Rough figures, taken from calculations and perturbed at random.

The table lists the approximate DFT (r2SCAN) energy barrier for migration along [0 0 1] for vacancy-mediated lanthanum diffusion on the germanium sublattice in rutile germanium(IV) oxide (P42/mnm, net charge -5) as about 2.86 eV.
The approximate DFT (r2SCAN) prediction for the energy barrier for migration along [0 1 0] of diffusion of interstitial helium in θ-aluminum(III) oxide (C2/m, net charge 0) is about 1.23 eV.
The approximate DFT (r2SCAN) prediction for the migration energy for two-dimensional diffusion in the (0 0 1) plane of vacancy-mediated gallium diffusion on the silicon sublattice in 4H-carborundum (P63mc, singly negative, unpaired electrons: 2) is 5.13 eV.
The predicted migration energy for two-dimensional diffusion in the (0 1 -1) plane for vacancy-mediated silicon diffusion on the zirconium sublattice in monoclinic zirconium(IV) oxide (P21/c, net charge -4), using approximate DFT (r2SCAN), is about 4.62 eV.
The entry for diffusion of interstitial phosphorus in ordered zinc-blende Si0.5Ge0.5 (F-43m, singly negative) records the approximate hybrid DFT (HSE06) migration barrier for 3D diffusion as 0.62 eV.
Within approximate hybrid DFT (HSE06), the migration barrier for 3D diffusion for Zn migration by the interstitial mechanism in C (Fd-3m, diamond-cubic, charge +2) comes to about 0.7 eV.
The table lists the approximate hybrid DFT (HSE06) migration barrier for 3D diffusion for diffusion of interstitial palladium in zinc telluride (net charge 0) as about 0.01 eV.
Applied to diffusion of interstitial molybdenum in zinc-blende ZnS (F-43m, triply positive, unpaired electrons: 3), approximate hybrid DFT (HSE06) gives the migration barrier for 3D diffusion as 1.2 eV.
Property: migration barrier for 3D diffusion; system: Ti migration by the interstitial mechanism in Si (Fd-3m, diamond-cubic, charge 0, unpaired electrons: 2); approximate DFT (r2SCAN) value: 2.24 eV.
The approximate hybrid DFT (HSE06) prediction for the migration barrier for 3D diffusion of diffusion of interstitial indium in bixbyite scandium sesquioxide (Ia-3, triply positive) is 1.0 eV.
The table lists the approximate hybrid DFT (HSE06) migration barrier for 3D diffusion for Cu migration by the interstitial mechanism in In2O3 (Ia-3, bixbyite, charge +1) as about 0.29 eV.
